Estimates, from a fitted model

Columns: ML-estimated maximum zone-centre phonon frequency [cm⁻¹]; ML-estimated average atomic volume [Å³]; ML-estimated heat of formation [eV per atom]; ML-estimated melting point [K]
Nb0.99NiV0.01Te5 | 263, 25.8, -0.35, 1200
Zn2OTeO3 | 752, 14.20, -1.52, 1200
CaSe4S [P2_1/c, #14] | 377, 26.1, -0.73, 800
AgHg2BCl6 | 696, 25.5, -0.88, 450
CaMg2P2 | 321, 21.7, -1.12, 1800
K3MgH5 | 1078, 18.24, -0.32, 840
BaCu2Ru4O11 | 669, 10.94, -1.32, 1500
Bi2In4O9 | 709, 13.84, -1.66, 1600
NdGa3La4Se12 | 258, 25.5, -1.70, 1500
Cs3GdSn3SeBr10 | 190, 37.6, -1.48, 790
Sn4I6O | 332, 35.2, -0.65, 620
K3Na6Fe3Br2F24 | 593, 14.78, -2.46, 750
Nd3ScIn2Si2O13 | 927, 12.86, -3.23, 2000
Ca3ZnNb2O9 | 811, 12.11, -3.03, 1900
ZrS12 | 560, 25.4, -0.40, 550
Li2Co(MoO4)2 | 915, 11.83, -2.04, 1200
SmTaN2O | 851, 12.64, -2.14, 2300
Ba6Gd2Cu4Te3O22 | 708, 13.98, -2.30, 1700
NaAuC2N2 | 2203, 18.28, 0.10, 560
MoAg2S4 | 489, 23.7, -0.35, 860
CsFeSe2O8 [P2_1/c, #14] | 964, 16.24, -1.23, 950
GaSiTe | 439, 26.2, -0.36, 1100
AuBi0.8Li2Tl0.2 | 326, 18.68, -0.49, 960
Sr2Fe0.74Ni0.25Ti0.9H0.48O5.52 | 1098, 11.85, -2.80, 1700